Estimates from a network trained on simulations for materials that may not exist

We ran ML-r2SCAN on a learned potential's paths on Cd migration by the vacancy mechanism in Zn2Cd3Te10 (P43212) (charge: 2, path: the easiest) and found that its E_mig is 0.96 eV.
We ran ML-r2SCAN on a learned potential's paths on Se migration by the vacancy mechanism in Ac3MgAlSe7 (P21) (charge: -2, path: the easiest) and found that its E_mig is 0.95 eV.
We ran ML-HSE06 on a learned potential's paths on N vacancy migration in MgGa₂SnN₄ (I4̄2m) (ion charge: -3, path: the easiest) and found that its E_mig is 1.69 eV.
When Cu vacancy migration in Cu₂ZrO₃ (P1) (ion charge: 2, path: the easiest) is calculated with ML-r2SCAN on a learned potential's paths, the E_mig is 0.57 eV.
When Li vacancy migration in Li₄VNb₃O₁₂ (R3) (ion charge: 1, path: the easiest) is calculated with ML-r2SCAN on a learned potential's paths, the E_mig is 1.16 eV.
When Ca vacancy migration in Ca₃Pd₃Cr (Cmcm) (path: the easiest) is calculated with ML-r2SCAN on a learned potential's paths, the E_mig is 0.61 eV.
When diffusion of interstitial Zn in ZnGa₂O₄ (Fd3̄m) (ion charge: 2, path: the easiest) is calculated with ML-HSE06 on a learned potential's paths, the E_mig is 0.28 eV.
When Ba vacancy migration in Ba₃La(CN₂)₂F₅ (Cm) (ion charge: 2, path: the easiest) is calculated with ML-HSE06 on a learned potential's paths, the E_mig is 0.95 eV.
We ran ML-r2SCAN on a learned potential's paths on diffusion of interstitial S in ordered BeSe₀.₂₅S₀.₇₅ (P4̄3m) (path: the easiest) and found that its E_mig is 0.45 eV.
When S vacancy migration in SnS (Pnma) (ion charge: -2, path: the easiest) is calculated with ML-HSE06 on a learned potential's paths, the E_mig is 0.63 eV.
When Ti vacancy migration in BaNpTiO₆ (P3̄1c) (ion charge: 2, path: the easiest) is calculated with ML-HSE06 on a learned potential's paths, the E_mig is 2.30 eV.
We ran ML-HSE06 on a learned potential's paths on diffusion of interstitial Li in LiMg₂AlSe₄ (I4̄2m) (ion charge: 1, path: the easiest) and found that its E_mig is 0.47 eV.